# Machine-learning estimates for known or invented materials

With ML-r2SCAN, we obtain for the (01-11) surface of ScBeCF (R-3m) a surface energy of 1.09 J m⁻².